Estimates for ideal, clean interfaces

Q: What does ML-r2SCAN+rVV10 give for FeNi3(100) [Pm-3m] on a C(100) [Fd-3m] substrate (remark: this method failed a lab check: work of separation)?
A: The interfacial work of separation is 6.97 J/m².

Q: What does ML-r2SCAN+rVV10 give for Pm-3m YbHg(110) on P63/mmc NbSe2(0001)?
A: The interfacial work of separation is 1.96 J/m².

Q: What does ML-r2SCAN+rVV10 give for Zr2Se(100) [Pnnm] on a HfTe3(001) [P21/m] substrate?
A: The interfacial work of separation is 1.07 J/m².

Q: What does ML-r2SCAN+rVV10 give for Pm-3m LaPb3(111) on Fm-3m Al(111)?
A: The interfacial work of separation is 1.33 J/m².